BaGeO2S in Cmcm, #63, interchange of one Ge atom and one S atom, charge: 0 / ML-r²SCAN / formation energy of a close antisite pair: 6.10 eV
Cs2TiS3 in C2/m, #12 / ML-r²SCAN (remark: without LO-TO splitting) / highest-frequency Γ mode without LO–TO splitting: 457 cm-1
NbV3O in P4/mmm, #123 / ML-GGA-PBEsol / estimated Eg: 0.00 eV
non-crystalline Te36Se32Ga28Si4 / ML-HSE (remark: a learned potential made the glass) / estimated band gap excluding tail states: 1.77 eV